Machine-learned estimates follow: all values approximate what the named method would give, and none is a calculation or measurement. Some random noise has been added.

This section concerns the phosphorus-on-Ge substitution at the interface that Ge(110) forms with Os (remark: an idealized interface), whose best-site segregation energy (interface minus semiconductor interior) in ML-predicted r²SCAN is -1.3 eV.
Within the ML-predicted HSE approximation, the binding energy (positive if they attract) (between neutral defects) for Br on O's site next to interstitial Pt in α-Al2O3 (R-3c) takes the value about 0.49 eV.
With the ML-predicted r²SCAN functional, the solute segregation energy (energy with the dopant at its preferred interface site less that with it in the semiconductor) for copper at an interstitial site at the interface of Si(100) with an overlayer of a-Al2Hf2O7 (remark: an idealized interface; a learned potential made the glass) works out to about 0.2 eV.
For the segregation energy for cobalt at an interstitial site at the Cu (fcc)/Si(111) interface (remark: an idealized interface), the ML-predicted r²SCAN value is -1.2 eV.
With ML-predicted HSE, the binding energy Eb for neutral pair from neutral constituents (energy cost of separating the pair) for Pd on Si's site next to interstitial Nb in zinc-blende SiGe (F-43m, an ordered alloy) is 1.9 eV.
